Properties predicted by machine learning for materials that may not exist (not calculations)

According to ML-r²SCAN, HfGe2 on 4H-SiC(000-1) has an interface energy of 1.45 J/m².
According to ML-r²SCAN, the VIr3/3C-SiC(100) interface has an interface energy of 1.75 J/m².
According to ML-r²SCAN, the VCoSi/GaP(100) interface has an interface energy of 1.53 J/m².
According to ML-r²SCAN, Sc on InGaAs2(001) has an interface energy of -3.06 J/m².
At the ML-r²SCAN level, Hf5Ga3 on Si(001), with segregated S shows an interface energy of 0.00 J/m².
According to ML-r²SCAN, the WIr3/Ga2AsP(110) interface has an interface energy of 1.24 J/m².
According to ML-r²SCAN, the TaRu/CdTe(001) interface has an interface energy of 0.71 J/m².
According to ML-r²SCAN, PtTe on GaAs(110) has an interface energy of 0.53 J/m².
According to ML-r²SCAN, Pt3Si on AlGaAs2(110) has an interface energy of 0.22 J/m².
At the ML-r²SCAN level, the HfNi2Ga/BP(110) interface shows an interface energy of 1.30 J/m².
According to ML-r²SCAN, the NbN/SiGe(100) interface has an interface energy of 0.62 J/m².
According to ML-r²SCAN, Pd5B2 on CdS(0001) has an interface energy of 0.81 J/m².